These calculated values have been blurred a little, so none is exact

compound & space group & case & method & remark & result \\
\hline
alpha-quartz SiO2 & P3221 & nearest-neighbour pair of a single Mg atom replacing Si and a single Cu interstitial & approximate HSE06 & Mg_Si–Cu_i(+1) can rearrange into a lower defect; Mg_Si–Cu_i(0) can rearrange into a lower defect; Mg_Si–Cu_i can rearrange into a lower defect & transition level below conduction band (+1/0) 6.67 eV \\
sapphire (Al2O3) & - & F-on-O substitution as a nearest neighbour of C at a site normally held by O & approximate HSE06 & C_O–F_O(+7) has rearranged away from the named sites; C_O–F_O(+7) may not be converged; C_O–F_O(+5) may not be converged; the host may rearrange around C_O–F_O(+5) & transition level below conduction band (+7/+5) 7.54 eV \\
4H-SiC & - & extra, interstitial hydrogen atom paired with a hydrogen atom at an interstitial site & approximate HSE06 & - & CBM-referenced depth of ε(0/-2) 0.2 eV \\